crystal	theory	unrelaxed work of separation [J/m²]
monolayer WSe2 on Hf(0001)	ML-r2SCAN+rVV10	1.67
monolayer SnS2/VTe2 interface	ML-r2SCAN+rVV10	0.26
monolayer SnSe on Cu(100)	ML-r2SCAN+rVV10	1.19
monolayer MoSSe (Se side down)/Td-MoTe2 interface	ML-r2SCAN+rVV10	0.27
monolayer HfS2/Ru (11-20) interface	ML-r2SCAN+rVV10	2.78
monolayer ZrSe3 on Ag(111)	ML-r2SCAN+rVV10	1.15
monolayer MoSSe (S side down) on Ir(110)	ML-r2SCAN+rVV10	1.93
monolayer PdS2/TiN (100) interface	ML-r2SCAN+rVV10	1.14
monolayer SnSe/Re (10-10) interface	ML-r2SCAN+rVV10	3.33
monolayer MoS2 on AuAl2(111)	ML-r2SCAN+rVV10	0.72
monolayer MoTe2/Ta2Se interface	ML-r2SCAN+rVV10	0.34
monolayer GeS/IrTe2 interface	ML-r2SCAN+rVV10	0.34
monolayer GeSe on In(001)	ML-r2SCAN+rVV10	0.51
monolayer SnO/Rh (100) interface	ML-r2SCAN+rVV10	2.68
monolayer α-In2Se3 (tetrahedral In down)/Re (0001) interface	ML-r2SCAN+rVV10	3.04
monolayer GeSe/Sn (101) interface	ML-r2SCAN+rVV10	0.51
monolayer SnSe/Tl (10-10) interface	ML-r2SCAN+rVV10	0.50
monolayer ZrS3 on graphite	ML-r2SCAN+rVV10	0.32
monolayer WSi2N4 on In(101)	ML-r2SCAN+rVV10	0.32
monolayer Bi2Se3/NiAl (110) interface	ML-r2SCAN+rVV10	1.56
monolayer PtTe2/Pt (100) interface	ML-r2SCAN+rVV10	2.09
monolayer SnS2 on Cu(111)	ML-r2SCAN+rVV10	1.96
monolayer HfSe2/Tl (0001) interface	ML-r2SCAN+rVV10	0.55
monolayer phosphorene/Sb (01-12) interface	ML-r2SCAN+rVV10	0.40
monolayer WSi2N4/Ca2N interface	ML-r2SCAN+rVV10	0.77
monolayer MoTe2 on Cu3Au(111)	ML-r2SCAN+rVV10	0.89
monolayer GaS/As (0001) interface	ML-r2SCAN+rVV10	0.22
monolayer PdSe2 on Pd(110)	ML-r2SCAN+rVV10	1.90
monolayer Bi2Te3/Zn (10-10) interface	ML-r2SCAN+rVV10	0.42
monolayer ZrS3/Pt3Sn (111) interface	ML-r2SCAN+rVV10	0.86
monolayer BiOI/Td-WTe2 interface	ML-r2SCAN+rVV10	0.21
monolayer phosphorene/CoSi2 (111) interface	ML-r2SCAN+rVV10	1.28